Surrogate-model predictions for known or invented materials (not first-principles results):

ML-HSE06 with spin–orbit coupling run on Si0.65625Ge0.21875Sn0.125/germanium heterojunction, coherently strained to (001)-oriented Si finished: estimated band gap Eg of Si0.65625Ge0.21875Sn0.125 = 0.53 eV
ML-HSE06 with spin–orbit coupling run on MgS0.5625Se0.1875Te0.25/GaAs1−xSbx (x = 0.9375) heterojunction, coherently strained to (001)-oriented In0.125Al0.875Sb finished: estimated band gap Eg of MgS0.5625Se0.1875Te0.25 = 2.6 eV
ML-HSE06 with spin–orbit coupling run on Cd0.25Mg0.75S0.625Se0.375/Al0.125Ga0.875As0.1875Sb0.8125 heterojunction, coherently strained to (001)-oriented In0.6875Al0.3125P finished: estimated band gap Eg of Cd0.25Mg0.75S0.625Se0.375 = 3.2 eV
ML-HSE06 with spin–orbit coupling run on AlxGa1−xAs (x = 0.0625)/Si1−xGex (x = 0.5) heterojunction, coherently strained to (001)-oriented Si0.5Ge0.5 finished: estimated band gap Eg of Al0.0625Ga0.9375As = 1.3 eV
ML-HSE06 with spin–orbit coupling run on In0.3125Ga0.6875As0.125Sb0.875/Zn0.4375Cd0.5625S0.6875Te0.3125 heterojunction, coherently strained to (001)-oriented InP finished: estimated band gap Eg of In0.3125Ga0.6875As0.125Sb0.875 = 0.38 eV
ML-HSE06 with spin–orbit coupling run on AlAs1−xPx (x = 0.125)/In0.125Al0.8125Ga0.0625As0.8125P0.1875 heterojunction, coherently strained to (001)-oriented In0.625Al0.375As finished: estimated band gap Eg of AlAs0.875P0.125 = 1.5 eV
ML-HSE06 with spin–orbit coupling run on Si1−xGex (x = 0.90625)/silicon heterojunction, coherently strained to (001)-oriented AlSb finished: estimated band gap Eg of Si0.09375Ge0.90625 = 0.12 eV
ML-HSE06 with spin–orbit coupling run on In0.5625Al0.1875Ga0.25As/In0.125Ga0.875As on ZnSe(001) finished: estimated band gap Eg of In0.5625Al0.1875Ga0.25As = 1.0 eV